Output of a DFT surrogate for known or invented materials (not simulated directly).

[ML-HSE06] PF3 (P63): refractive index = 1.40
[ML-r2SCAN] ZnIr₆Mn (P4/mmm, no. 123): Js = 0.01 T